bilayer W2GaS2 was studied in ML-r2SCAN+rVV10 (remark: this method failed a lab check), where its work of separation equals 0.393 J/m². Within ML-r2SCAN with HSE06's shift, amorphous Ge14Ga7Nb79 (remark: a learned potential made the glass; this method failed a lab check) is found to have an estimated Tauc gap of 2.81 eV. triclinic H₃₈Ru₁₃C₁₃N₂O₄ (P-1) was studied in ML-r2SCAN+rVV10, where its electron effective mass equals 5.8 electron masses. Within ML-r2SCAN+rVV10 with HSE06 band edges, a film of CdSe(100) (F-43m) on AgAlSe₂(110) (I-42d) is found to have a valence offset (film less substrate) of 0.12 eV. RhZn/a-HfO₂ was studied in ML-r²SCAN (remark: a learned potential made the glass), where its unrelaxed work of separation equals 1.31 J/m². Ba2PI (R-3m) was studied in ML-r2SCAN+rVV10, where its hole mass equals 4.7 m_e. Within ML-r2SCAN+rVV10, the (11-20) surface of trigonal Cd₇SnTe₈ (cadmium tin telluride) (P3m1) is found to have a surface energy of 0.33 J/m². cubic Ca₃HgO₄ (calcium mercury oxide) (Pm-3m) was studied in ML-r²SCAN, where its shear modulus equals 61 GPa. Within ML-r2SCAN with HSE06 band edges, a Tm substitutional on Cd in orthorhombic AgCd₂AlS₄ (silver cadmium aluminum sulfide) (Pmn2₁) (growth conditions most conducive to defect formation) (remark: further charges may be stable) is found to have a formation energy with Fermi level in mid gap of 0.86 eV. Within ML-r²SCAN, Mg solute in Ag at 550 K is found to have a free energy of segregation to grain boundaries of -0.14 eV. Fr2PdF4 (P4/mmm) (at 300 K) was studied in ML-r2SCAN+rVV10, where its isotopically pure lattice thermal conductivity equals 0.88 W/(m K). monoclinic CaBeAl₂O₅ (calcium beryllium aluminum oxide) (P2₁/c) was studied in ML-r²SCAN, where its static dielectric constant equals 9.5. Within ML-r2SCAN+rVV10, monoclinic PdTe₄ (palladium telluride) (Pm) is found to have a shear modulus of 17.8 GPa. Cs vacancy (V_{Cs}) diffusion in monoclinic Cs₂Zn₂O₃ (cesium zinc oxide) (C2/m) (ion charge: 2, path: the easiest) was studied in ML-r2SCAN+rVV10 on a learned potential's paths, where its migration barrier equals 0.41 eV. the Cu(111)–1L-ZrS₂ interface was studied in ML-r2SCAN+rVV10 with HSE06 band edges (remark: this method failed a lab check), where its electron barrier equals 0.33 eV. Within ML-r²SCAN, orthorhombic Ta₂Ga₃Ge (tantalum gallium germanide) (Amm2) is found to have a bulk modulus of 155 GPa.